Approximate values from a learned model for real and hypothetical materials (not calculations):

## TiNb2Al2 (space group P4/mbm)
ML-r²SCAN results
reflectance at 550 nm: 47.1 %

## GaAs0.375Sb0.625/GaSb on In0.25Al0.75Sb(110)
ML-HSE06 + SOC results
estimated E_g(GaAs0.375Sb0.625): 0.134 eV

## P-31m CdAs2O6(10-11) on P4/nmm LaOF(001)
ML-r2SCAN+rVV10 with HSE06 band edges results
conduction band offset (CdAs2O6 relative to LaOF): -3.44 eV

## MnWS4 (space group P2/m)
ML-r2SCAN+rVV10 results
density: 5.49 g/cm³

## Mo2WSe9 (space group P-1)
ML-r2SCAN + SOC results
linear spin-splitting coefficient of the conduction band: 0.0000 eV Å

## In2NiCuGe2 (space group Ibam)
ML-r²SCAN results
smallest intraband plasma frequency: 5.05 eV

## LaZr3Ru4 (space group P4/mmm)
ML-r²SCAN results
ω_p,max: 4.72 eV

## GaTa7O19 (space group P-6c2)
ML-r2SCAN shifted to the HSE06 gap results
Abbe number V_d: 27.0